Learned estimates of DFT results for materials that may not exist (not first-principles results):

compound; space group; method; K0 [GPa]
PtIn3; Cmcm; ML-r²SCAN; 86